Lu2Pt4GaSn3 (P-4m2) by ML-r²SCAN → imaginary dielectric function ε2 (interband only) at 1.5 eV 16.5
rhombohedral MgTi3GaGe2Pd (R3m) by ML-r2SCAN+rVV10 → imaginary dielectric function ε2 (interband only) at 1.5 eV 23.4
tetragonal CaSc2Pt2 (P4/mbm) by ML-r²SCAN → imaginary dielectric function ε2 (interband only) at 1.5 eV 19.9
orthorhombic MnW4Mo3 (Pmmm) by ML-r²SCAN → imaginary dielectric function ε2 (interband only) at 1.5 eV 34.6
La5Cu4AuSc15 (I4mm) by ML-r²SCAN → imaginary dielectric function ε2 (interband only) at 1.5 eV 28.0
rhombohedral LaEuN2 (R-3m) by ML-r²SCAN → imaginary dielectric function ε2 (interband only) at 1.5 eV 3.99
orthorhombic La3Pd2Ge2 (Immm) by ML-r²SCAN → imaginary dielectric function ε2 (interband only) at 1.5 eV 19.5
Sb2TiAl (Fm-3m) by ML-r²SCAN → imaginary dielectric function ε2 (interband only) at 1.5 eV 20.0
orthorhombic YPdSn4 (Cmcm) by ML-r²SCAN → imaginary dielectric function ε2 (interband only) at 1.5 eV 35.6
orthorhombic Hf3Ti3ZnSb2 (I222) by ML-r²SCAN → imaginary dielectric function ε2 (interband only) at 1.5 eV 25.2
orthorhombic Y3Tm2Mn6Au12 (Pnma) by ML-r²SCAN → imaginary dielectric function ε2 (interband only) at 1.5 eV 19.8
La2Sc2Ga7AgRh4 (P1) by ML-r²SCAN → imaginary dielectric function ε2 (interband only) at 1.5 eV 24.2